Surrogate-model predictions

hexagonal holmium(0001) deposited on orthorhombic Cu$_{2}$MgSiS$_{4}$(010); ML-r2SCAN+rVV10 (remark: this method failed a lab check: work of separation); work of separation W$_{sep}$: 1.85 J/m2
yttrium(0001)/molybdenum dioxide ($\bar{1}$01) stack; ML-r2SCAN+rVV10 (remark: this method has passed no lab check, and failed one on pairs that react); work of separation W$_{sep}$: 3.74 J/m2
R-3m Y2C(0001) on R-3c Zr3O(0001); ML-r2SCAN+rVV10; work of separation W$_{sep}$: 2.48 J/m2
cubic cobalt disilicide (110) deposited on cubic AuZn(110); ML-r2SCAN+rVV10; work of separation W$_{sep}$: 2.57 J/m2
orthorhombic tantalum monoboride (001) deposited on tetragonal BaNb$_{4}$O$_{6}$(100); ML-r2SCAN+rVV10; work of separation W$_{sep}$: 3.83 J/m2
tetragonal indium(101) deposited on orthorhombic Ti$_{2}$Se(010); ML-r2SCAN+rVV10; work of separation W$_{sep}$: 2.07 J/m2
cubic LaCd(100) deposited on tetragonal CuAu(110); ML-r2SCAN+rVV10; work of separation W$_{sep}$: 2.72 J/m2
cubic trimolybdenum silicide (111) deposited on rhombohedral RbTmO$_{2}$(0001); ML-r2SCAN+rVV10 (remark: this method failed a lab check: work of separation); work of separation W$_{sep}$: 0.5 J/m2
C2/c BiO2(111) on R-3m Th3N4(0001); ML-r2SCAN+rVV10; work of separation W$_{sep}$: 3.37 J/m2
tetragonal CoPt(001) deposited on trigonal Ti$_{6}$O(0001); ML-r2SCAN+rVV10; work of separation W$_{sep}$: 6 J/m2
R3m NiS(11-20) on P4mm BaTiO3(100); ML-r2SCAN+rVV10 (remark: this method failed a lab check: work of separation); work of separation W$_{sep}$: 0.81 J/m2
orthorhombic YGe(001) deposited on orthorhombic barium iodide (100); ML-r2SCAN+rVV10 (remark: this method failed a lab check: work of separation); work of separation W$_{sep}$: 0.59 J/m2
P-62m TaN(10-10) on P-62m Pt2Ge(10-10); ML-r2SCAN+rVV10; work of separation W$_{sep}$: 3.64 J/m2
orthorhombic Cu$_{3}$Sn(100) deposited on cubic cesium hexafluorogermanate (111); ML-r2SCAN+rVV10 (remark: this method failed a lab check: work of separation); work of separation W$_{sep}$: 0.25 J/m2
cubic Sr$_{3}$SnO(100) deposited on cubic PrMg$_{2}$(110); ML-r2SCAN+rVV10; work of separation W$_{sep}$: 1.43 J/m2
trigonal CaCd$_{2}$P$_{2}$(0001) deposited on cubic manganese(II) oxide (100); ML-r2SCAN+rVV10; work of separation W$_{sep}$: 0.83 J/m2
cubic lanthanum monosulfide (100) deposited on rhombohedral strontium cyanamide (01$\bar{1}$2); ML-r2SCAN+rVV10 (remark: this method failed a lab check: work of separation); work of separation W$_{sep}$: 0.98 J/m2
cubic lanthanum tristannide (111) deposited on hexagonal strontium(0001); ML-r2SCAN+rVV10; work of separation W$_{sep}$: 1.47 J/m2
cubic copper(100) deposited on orthorhombic barium metaniobate (001); ML-r2SCAN+rVV10 (remark: this method failed a lab check: work of separation); work of separation W$_{sep}$: 1.14 J/m2
orthorhombic calcium stannate (001) deposited on cubic strontium fluoride (110); ML-r2SCAN+rVV10; work of separation W$_{sep}$: 1.04 J/m2
cubic lead(111) deposited on cubic SrMg(110); ML-r2SCAN+rVV10; work of separation W$_{sep}$: 1.24 J/m2
cubic MgPd(100) deposited on cubic rubidium selenide (110); ML-r2SCAN+rVV10 (remark: this method failed a lab check: work of separation); work of separation W$_{sep}$: 1 J/m2
Fm-3m LiI(110) on P42/mnm GeO2(110); ML-r2SCAN+rVV10; work of separation W$_{sep}$: 0.92 J/m2
cubic HfRu(100) deposited on rhombohedral antimony(0001); ML-r2SCAN+rVV10; work of separation W$_{sep}$: 2.65 J/m2
cubic TiIr$_{3}$(110) deposited on orthorhombic antimony selenide (101); ML-r2SCAN+rVV10 (remark: this method failed a lab check: work of separation); work of separation W$_{sep}$: 2.67 J/m2
P-62m TaN(10-10) on Pnma CaH2(001); ML-r2SCAN+rVV10 (remark: this method failed a lab check: work of separation); work of separation W$_{sep}$: 1.96 J/m2
tetragonal RbAgO(101) deposited on rhombohedral indium fluoride (01$\bar{1}$2); ML-r2SCAN+rVV10; work of separation W$_{sep}$: 0.54 J/m2
cerium(001)/N-terminated ε-TaN-structured tantalum nitride (11$\bar{2}$1) stack; ML-r2SCAN+rVV10 (remark: this method has passed no lab check, and failed one on pairs that react); work of separation W$_{sep}$: 3.52 J/m2
cadmium(0001)/pentatitanium trisilicide (10$\bar{1}$0) stack; ML-r2SCAN+rVV10 (remark: this method has passed no lab check, and failed one on pairs that react); work of separation W$_{sep}$: 1.68 J/m2
Fd-3m LaRh2(100) on I41/amd TiO2(112); ML-r2SCAN+rVV10 (remark: this method failed a lab check: work of separation); work of separation W$_{sep}$: 1.84 J/m2
hexagonal Zr$_{3}$Al$_{3}$C$_{5}$(0001) deposited on cubic dysprosium dihydride (111); ML-r2SCAN+rVV10; work of separation W$_{sep}$: 1.76 J/m2
Pnma Ir2Si(001) on P213 FeSi(110); ML-r2SCAN+rVV10 (remark: this method failed a lab check: work of separation); work of separation W$_{sep}$: 4.03 J/m2